Q: What does ML-r2SCAN give for amorphous copper-carbon-hydrogen (61 at.% Cu, 30 at.% C and 9 at.% H, 2.323 g/cm3) (remark: a learned potential made the glass)?
A: The static dielectric constant is 15.4.

Task: estimate the ML-r²SCAN+rVV10 with HSE06 band edges result for a Mn-for-Mo substitution ($\mathrm{Mn_{Mo}}$) in MoS$_2$ (molybdenum(IV) sulfide) (space group R3m) (remark: further charges may be stable).
Answer: transition level above valence band (0/-1) 0.69 eV

Q: What does ML-r²SCAN+rVV10 give for K$_2$In$_3$SnSb$_3$S$_{10}$ (space group P-3m1)?
A: The bulk modulus is 33.3 GPa.

Q: What does ML-r2SCAN give for a neutral vacant S site ($\mathrm{Va_{S}}$) in Na$_5$Hf$_2$NpH$_4$S$_7$ (space group C2/m) (S-rich)?
A: The formation energy is 3.77 eV.

Task: estimate the ML-r2SCAN result for NbGa$_{10}$B$_2$W$_{13}$ (space group Cmcm).
Answer: estimated band gap 0.00 eV

Q: What does ML-r²SCAN+rVV10 give for Ca2BiTe2As3Se6 (space group P-1)?
A: The mean electron effective mass is 0.33 m_e.

Q: What does ML-r2SCAN give for V$_2$Rh$_9$Cu (space group P4/mmm)?
A: The plasma frequency is 4.87 eV.

Task: estimate the ML model of a dielectric-dependent hybrid with spin–orbit coupling result for the interface of β-Al$_{0.25}$In$_{0.5}$Ga$_{1.25}$O$_3$ with β-Ga$_2$O$_3$ grown on β-Al$_{0.25}$Ga$_{1.75}$O$_3$(−201) (remark: this method failed a lab check).
Answer: hole barrier from the first layer into the second 0.38 eV

Q: What does ML-r2SCAN give for the (101) surface of Ca2IrGe2 (space group C2/m)?
A: The surface energy is 0.82 J/m2.

Task: estimate the ML-r2SCAN result for a W$_5$Si$_3$ contact on Si (001), with segregated Hf.
Answer: interface energy 1.17 J/m²

Task: estimate the ML-r²SCAN+rVV10 with HSE06 band edges result for a ZrS (001)/CdF$_2$ (111) stack (remark: this method failed a lab check).
Answer: electron barrier 0.00 eV

Q: What does ML-r²SCAN+rVV10 give for amorphous In-Ga-Zn-Sn-O (cation ratio In:Ga:Zn:Sn = 34:24:24:18) (remark: a learned potential made the glass)?
A: The formation energy is -1.78 eV/atom.